Estimates from a network trained on simulations for possibly hypothetical materials.

formula & symmetry & theory & ideal solar conversion efficiency of a 0.5 micron thick PV cell without phonon-assisted absorption [%] \\
\hline
monoclinic CuMg$_2$BTe$_4$ & Cm & ML-r²SCAN+rVV10 shifted to the HSE06 gap & 17 \\
Cs2Cu2NiF6 & C2/m & ML-r²SCAN+U shifted to the HSE06 gap & 2 \\
monoclinic Th$_3$Np$_3$VCl$_{21}$ & P2 & ML-r²SCAN+U shifted to the HSE06 gap & 6 \\
orthorhombic Cs$_2$Ga$_2$Si$_3$O$_{10}$ & Fdd2 & ML-r²SCAN shifted to the HSE06 gap & 0 \\
orthorhombic MgBeSe$_2$ & Pna2$_1$ & ML-r²SCAN shifted to the HSE06 gap & 0 \\
NaSeCl2OF7 & P21/m, no. 11 & ML-r²SCAN shifted to the HSE06 gap & 0 \\
PaH4Cl & I4/m & ML-r²SCAN+rVV10 shifted to the HSE06 gap & 23 \\
orthorhombic GaH$_2$C$_4$PO$_4$ & Cmce & ML-r²SCAN+rVV10 shifted to the HSE06 gap & 0 \\
Y3ZrZnN5 & R-3m & ML-r²SCAN shifted to the HSE06 gap & 14 \\
monoclinic Ba$_2$SnTe$_5$ & P2$_1$/c & ML-r²SCAN+rVV10 shifted to the HSE06 gap & 28 \\
hexagonal Sr(SeH)Br & P6$_3$mc & ML-r²SCAN+rVV10 shifted to the HSE06 gap & 0 \\
CsKBa2Zn2As4 & P-42m & ML-r²SCAN+rVV10 shifted to the HSE06 gap & 15 \\